Machine-learning estimates, not calculations

* Pd<sub>3</sub>Sn (100) [Pm-3m]/MoO<sub>2</sub> (010) [P2<sub>1</sub>/c] interface: ML-predicted r2SCAN+rVV10 work of separation 1.4 J/m²
* NiAl (110)/GeO<sub>2</sub> (101) (rutile structure): ML-predicted r2SCAN+rVV10 (remark: this method failed a lab check: a work of adhesion's change between two substrates) work of separation 2.2 J/m²
* ThSe (100) [Fm-3m]/CuAu (110) [P4/mmm] interface: ML-predicted r2SCAN+rVV10 work of separation 2.1 J/m²
* Nb (110)/SrO (001) (rock salt type): ML-predicted r2SCAN+rVV10 (remark: this method failed a lab check: a work of adhesion's change between two substrates) work of separation 1.3 J/m²